Machine-learning estimates, not calculations

Fm-3m ScSb(100) on Fm-3m TaC(100)
functional: ML-predicted r2SCAN+rVV10
ideal work of separation: 1 J/m^2